-- ML-estimated conduction-band effective mass of PtBr₄ is 0.79 m₀